# Predictions of a model fitted to DFT for possibly hypothetical materials

Q: What does ML-r2SCAN meta-GGA give for Ru2PdPt3 (P4/mmm)?
A: The plasma frequency is 6.3 eV.